CaCrNbIr2 in I-4m2 by ML-r²SCAN -> sunlight absorbed by an opaque piece 50.2 %
monoclinic La3Co4SbAs8 in P21, monoclinic by ML-r2SCAN+rVV10 -> sunlight absorbed by an opaque piece 50.1 %
rhombohedral Ba6Sr10Ti4Ru7O38 in R3m, rhombohedral by ML-r²SCAN -> sunlight absorbed by an opaque piece 76.6 %
Mg2Ga2Cu2Ni in Cmcm by ML-r²SCAN -> sunlight absorbed by an opaque piece 28.1 %
monoclinic Ni3P4Zn2 in C2/m, monoclinic by ML-r²SCAN -> sunlight absorbed by an opaque piece 46.9 %
tetragonal Y2Al8Ge4PdPt in P-4m2, tetragonal by ML-r²SCAN -> sunlight absorbed by an opaque piece 46.0 %
orthorhombic HfCu2Ga4 in Amm2, orthorhombic by ML-r²SCAN -> sunlight absorbed by an opaque piece 37.9 %
rhombohedral CsZr2Au13 in R32, rhombohedral by ML-r²SCAN -> sunlight absorbed by an opaque piece 42.5 %